{"formula": "Ce2Mg12Al11Cu6Pd2", "sg": "I4/mmm", "xc": "ML-r2SCAN", "interband ε_2 at 0.5 eV": 104}
{"formula": "Ni3Zn2Si", "sg": "Cmmm", "xc": "ML-r2SCAN", "interband ε_2 at 0.5 eV": 42.7}
{"formula": "SrLaInCl", "sg": "R3m", "xc": "ML-r2SCAN+rVV10", "interband ε_2 at 0.5 eV": 22.7}
{"formula": "Ca2ZrAg", "sg": "P4mm", "xc": "ML-r2SCAN", "interband ε_2 at 0.5 eV": 54}
{"formula": "CaAl2Sn2", "sg": "Cmcm", "xc": "ML-r2SCAN", "interband ε_2 at 0.5 eV": 74}
{"formula": "LaTaC2", "sg": "Cmmm", "xc": "ML-r2SCAN", "interband ε_2 at 0.5 eV": 31.4}
{"formula": "CoNbRu5", "sg": "Cmcm", "xc": "ML-r2SCAN+rVV10", "interband ε_2 at 0.5 eV": 150}
{"formula": "MgAgSi2", "sg": "Cmcm", "xc": "ML-r2SCAN", "interband ε_2 at 0.5 eV": 31.3}
{"formula": "Y2Ru3Ga", "sg": "I-4m2", "xc": "ML-r2SCAN", "interband ε_2 at 0.5 eV": 70}
{"formula": "Ti2Zn17", "sg": "P63/mmc", "xc": "ML-r2SCAN", "interband ε_2 at 0.5 eV": 77}
{"formula": "CaAgGa3", "sg": "Cmcm", "xc": "ML-r2SCAN", "interband ε_2 at 0.5 eV": 54}
{"formula": "Cu2Te16Ir5Ru2", "sg": "Immm", "xc": "ML-r2SCAN", "interband ε_2 at 0.5 eV": 19.7}
{"formula": "TaNb24V3Ru20", "sg": "P63/mmc", "xc": "ML-r2SCAN", "interband ε_2 at 0.5 eV": 110}
{"formula": "Ba3Ca3HfCo12As10", "sg": "C2", "xc": "ML-r2SCAN", "interband ε_2 at 0.5 eV": 35.6}
{"formula": "Al5In6Ga2Cu18", "sg": "P-1", "xc": "ML-r2SCAN", "interband ε_2 at 0.5 eV": 129}
{"formula": "In7Si2", "sg": "P-3m1", "xc": "ML-r2SCAN", "interband ε_2 at 0.5 eV": 118}
{"formula": "NiRu4Zn5", "sg": "P2/m", "xc": "ML-r2SCAN", "interband ε_2 at 0.5 eV": 88}
{"formula": "Yb2Cu17", "sg": "C2221", "xc": "ML-r2SCAN", "interband ε_2 at 0.5 eV": 163}
{"formula": "Hf35Sc5Ti8In24", "sg": "P63/mcm", "xc": "ML-r2SCAN", "interband ε_2 at 0.5 eV": 60}
{"formula": "CsAuIn4", "sg": "P4/nmm", "xc": "ML-r2SCAN+rVV10", "interband ε_2 at 0.5 eV": 48}
{"formula": "SrMoBi", "sg": "P63/mmc", "xc": "ML-r2SCAN+rVV10", "interband ε_2 at 0.5 eV": 8.1}
{"formula": "V3FeGa3", "sg": "P21/m", "xc": "ML-r2SCAN", "interband ε_2 at 0.5 eV": 53}
{"formula": "CoPd3", "sg": "Pbcn", "xc": "ML-r2SCAN", "interband ε_2 at 0.5 eV": 79}
{"formula": "Pd13Zn2", "sg": "P-1", "xc": "ML-r2SCAN", "interband ε_2 at 0.5 eV": 116}